Surrogate-model predictions

monoclinic HfO2 [P21/c], 1NN complex of the Be-on-Hf substitution with the Lu-on-Hf substitution by ML-estimated HSE06 → binding energy of the 0 complex 1.1 eV